Values estimated by a neural network (not calculations):

formula; functional; remark; formation energy E_f [eV atom⁻¹]
amorphous S65Co35 oxide; ML-r2SCAN; a learned potential made the glass; -2.05
amorphous Si61Y26Sr13 oxide; ML-r2SCAN; a learned potential made the glass; -3.22
non-crystalline Y0.53Si0.47O1.735; ML-r2SCAN; a learned potential made the glass; -3.40
amorphous As89Al8Y3 oxynitride with 37% N; ML-r2SCAN; a learned potential made the glass; -1.36